Estimated by a model fitted to DFT

estimated r2SCAN+rVV10 run on Al (100) on a BaSnF₆ (11-20) substrate (remark: this method failed a lab check: work of separation) finished: work of separation W_sep = 0.35 J/m^2